crystal & symmetry & system & method & remark & result \\
\hline
monolayer GaS on TaSe2 & - & - & ML-r²SCAN+rVV10 & - & work per unit area to rigidly separate the interface 0.3 J m⁻² \\
ordered GaCuTe0.5Se0.75S0.75 & P-1 & - & ML-r²SCAN & without LO-TO splitting & top zone-centre optical mode 329 cm^-1 \\
Ru3Cr electrode on ZrO2 & - & - & ML-r²SCAN & a learned potential made the glass; this method failed a lab check & effective workfunction Φ_eff 4.3 eV \\
AgFeO2 & R-3m & (01-12) surface & ML-r²SCAN+rVV10 & - & surface energy σ 0.9 J m⁻² \\
YMoCu4 & Pbam & - & ML-GW (G₀W₀@r²SCAN) & - & predicted band-gap energy 0.2 eV \\
amorphous La62Zr38 oxynitride with 50% N & - & - & ML-r²SCAN with HSE06's shift & a learned potential made the glass; this method failed a lab check & predicted band gap energy by the Tauc method 2.9 eV \\
TiNb2Ge2(2 0 1) slab & P4/mbm & - & ML-BEEF-vdW, on RPBE's structures & - & E_ads(O) from BEEF-vdW -2.3 eV \\
Ga12Zr8O27 & P-1 & - & ML-r²SCAN+U & - & effective mass of a hole (m*_h) 2.1 m₀ \\
Ba2Pd7 & Pa-3 & - & ML-r²SCAN & - & predicted band-gap energy 0.0 eV \\
Fm-3m CaSe(100)/P63/mmc PtSn(10-10) stack & - & - & ML-r²SCAN+rVV10 & this method failed a lab check & ideal work of separation (W_sep) 0.6 J m⁻² \\
film of Hf3Ge2 on AlGaN2(000-1) & - & - & ML-r²SCAN with HSE06 band edges & this method failed a lab check & electron barrier height 1.9 eV \\
Sc3IrO6 & R-3 & H in an interstitial position & an ML model of the study of a defect (r²SCAN, against HSE06's band edges) & further charges may be stable & energy of formation of the defect with the Fermi energy at the gap centre, in the growth limit that favours it 2.0 eV \\